amorphous SiLiPO$_{x}$ (Si:Li:P = 57:23:20)
functional: ML-r2SCAN+rVV10
remark: a learned potential made the glass
modulus of elasticity in tension: 59 GPa

amorphous Si74Ta14Cr12 oxide
functional: ML-r2SCAN+rVV10
remark: a learned potential made the glass
modulus of elasticity in tension: 65 GPa

amorphous Cu–Zr–Fe–B (55 at.% Cu, 16 at.% Zr, 7 at.% Fe and 22 at.% B)
functional: ML-DFT (r2SCAN)
remark: a learned potential made the glass; the modulus is about 15% above a fully relaxed glass's
modulus of elasticity in tension: 119 GPa

amorphous Ge30Si21Se49
functional: ML-r2SCAN+rVV10
remark: a learned potential made the glass
modulus of elasticity in tension: 29 GPa

amorphous HfTaSiPbO$_{x}$ (Hf:Ta:Si:Pb = 45:28:23:4)
functional: ML-r2SCAN+rVV10
remark: a learned potential made the glass
modulus of elasticity in tension: 98 GPa

amorphous Sr58H42 at 2.452 g/cm³
functional: ML-r2SCAN+rVV10
remark: a learned potential made the glass
modulus of elasticity in tension: 43 GPa

amorphous zinc gallium indium oxide (Zn$_{0.67}$Ga$_{0.27}$In$_{0.06}$O$_{1.165}$)
functional: ML-r2SCAN+rVV10
remark: a learned potential made the glass
modulus of elasticity in tension: 94 GPa

amorphous TaGeSiO$_{x}$ (Ta:Ge:Si = 65:23:12)
functional: ML-r2SCAN+rVV10
remark: a learned potential made the glass
modulus of elasticity in tension: 80 GPa

amorphous TaHfLaO$_{x}$ (Ta:Hf:La = 79:18:3)
functional: ML-r2SCAN+rVV10
remark: a learned potential made the glass
modulus of elasticity in tension: 98 GPa

amorphous In54Zn35W11 oxide
functional: ML-r2SCAN+rVV10
remark: a learned potential made the glass
modulus of elasticity in tension: 96 GPa

amorphous Si$_{0.441}$N$_{0.559}$:H (32 at.% H, ρ = 2.262 g/cm³)
functional: ML-r2SCAN+rVV10
remark: a learned potential made the glass
modulus of elasticity in tension: 107 GPa

amorphous TaTiO$_{x}$ (Ta:Ti = 66:34)
functional: ML-r2SCAN+rVV10
remark: a learned potential made the glass
modulus of elasticity in tension: 98 GPa

amorphous ZrSrO$_{x}$ (Zr:Sr = 68:32)
functional: ML-r2SCAN+rVV10
remark: a learned potential made the glass
modulus of elasticity in tension: 100 GPa

amorphous SnWAlO$_{x}$ (Sn:W:Al = 66:18:16)
functional: ML-r2SCAN+rVV10
remark: a learned potential made the glass
modulus of elasticity in tension: 112 GPa

amorphous Fe–Zr–Ti (51 at.% Fe, 29 at.% Zr and 20 at.% Ti)
functional: ML-DFT (r2SCAN)
remark: a learned potential made the glass; the modulus is about 15% above a fully relaxed glass's
modulus of elasticity in tension: 92 GPa

amorphous La83Hf17 oxynitride with 50% N
functional: ML-r2SCAN+rVV10
remark: a learned potential made the glass
modulus of elasticity in tension: 74 GPa

amorphous Sn56Ga37Zn7 oxide
functional: ML-r2SCAN+rVV10
remark: a learned potential made the glass
modulus of elasticity in tension: 129 GPa

amorphous TiLuTaO$_{x}$ (Ti:Lu:Ta = 70:25:5)
functional: ML-r2SCAN+rVV10
remark: a learned potential made the glass
modulus of elasticity in tension: 120 GPa

amorphous Ti69Al31 oxide
functional: ML-r2SCAN+rVV10
remark: a learned potential made the glass
modulus of elasticity in tension: 136 GPa

amorphous BiTaTiO$_{x}$ (Bi:Ta:Ti = 41:40:19)
functional: ML-r2SCAN+rVV10
remark: a learned potential made the glass
modulus of elasticity in tension: 74 GPa

amorphous W–Zr–Al–Cu (54 at.% W, 21 at.% Zr, 20 at.% Al and 5 at.% Cu)
functional: ML-DFT (r2SCAN)
remark: a learned potential made the glass; the modulus is about 15% above a fully relaxed glass's
modulus of elasticity in tension: 151 GPa

amorphous As–S (8 at.% As and 92 at.% S)
functional: ML-r2SCAN+rVV10
remark: a learned potential made the glass
modulus of elasticity in tension: 11 GPa

amorphous Al74Ti14Ba12 oxide
functional: ML-r2SCAN+rVV10
remark: a learned potential made the glass
modulus of elasticity in tension: 115 GPa

amorphous Co37B38Fe25
functional: ML-DFT (r2SCAN)
remark: a learned potential made the glass; the modulus is about 15% above a fully relaxed glass's
modulus of elasticity in tension: 221 GPa

amorphous Ti40Al28Zr18Si14 oxynitride with 50% N
functional: ML-r2SCAN+rVV10
remark: a learned potential made the glass
modulus of elasticity in tension: 161 GPa

amorphous SiAlCaO$_{x}$ (Si:Al:Ca = 54:35:11)
functional: ML-r2SCAN+rVV10
remark: a learned potential made the glass
modulus of elasticity in tension: 80 GPa

amorphous Co–Ni–B (93 at.% Co, 2 at.% Ni and 5 at.% B)
functional: ML-DFT (r2SCAN)
remark: a learned potential made the glass; the modulus is about 15% above a fully relaxed glass's
modulus of elasticity in tension: 156 GPa

amorphous ZrNbBTiO$_{x}$ (Zr:Nb:B:Ti = 52:23:20:5)
functional: ML-r2SCAN+rVV10
remark: a learned potential made the glass
modulus of elasticity in tension: 107 GPa

amorphous Ge–Sb–Te (18 at.% Ge, 15 at.% Sb and 67 at.% Te)
functional: ML-r2SCAN+rVV10
remark: a learned potential made the glass
modulus of elasticity in tension: 21 GPa

amorphous indium zinc gallium oxide (In$_{0.52}$Zn$_{0.32}$Ga$_{0.16}$O$_{1.34}$)
functional: ML-r2SCAN+rVV10
remark: a learned potential made the glass
modulus of elasticity in tension: 104 GPa

amorphous Ta65Pb29La6 oxide
functional: ML-r2SCAN+rVV10
remark: a learned potential made the glass
modulus of elasticity in tension: 62 GPa

amorphous Fe73Zr22Co5
functional: ML-DFT (r2SCAN)
remark: a learned potential made the glass; the modulus is about 15% above a fully relaxed glass's
modulus of elasticity in tension: 119 GPa